Estimates, from a fitted model

Table 1. Selected properties of PbCO2. ML-estimated modulus of elasticity: 36.8 GPa

LuGa2C — ML-estimated Young modulus: 130 gigapascals